Rough figures, taken from calculations and perturbed at random.

The approximate r²SCAN (VASP, unrelaxed) result for the ΦBn shift of Al_Si at the a-Ti0.50Si0.50/Si contact (plane 2, site 1, 4 Si neighbours, sample 6) is 0.09 eV.
If you need the ΦBn shift for sample 14 of silicon contacted by amorphous Ti0.50Si0.50 with the Si atom at site 3 of plane 1 (adjacent to 4 Ti and 2 Si) replaced by Sn, approximate r²SCAN (VASP, relaxed) gives 0.11 eV.
Approximate r²SCAN predicts the segregation energy from bulk Si0.75Ge0.25 for Tl substituting for Ge or Si at the Si0.75Ge0.25/Si(110) heterointerface (1.19×10¹⁴ cm⁻²) (remark: the alloy is an ordered stand-in) to be 0.08 eV.
Approximate HSE predicts the migration energy in the (0 0 1) plane for Pd migration by the interstitial mechanism in SnO (P4/nmm, tetragonal, charge 0) to be about 0.63 eV.
Density functional theory with approximate r²SCAN puts the segregation energy from bulk Si0.75Ge0.25 for Pb substituting for Ge or Si at the Si0.75Ge0.25/Si(001) heterointerface (1.69×10¹⁴ cm⁻²) (remark: the alloy is an ordered stand-in) at -0.02 eV.
We report the approximate r²SCAN (VASP, cutoff ev: 450, mesh ang: 32) segregation energy per point defect for a Σ11(113) grain boundary in Co with B in hole 1 as about -1.3 eV.
Turning to migration of the Ti interstitial in β-gallium oxide (q = +4), the approximate r²SCAN 3D migration energy Em (upper bound) amounts to about 2.14 eV.
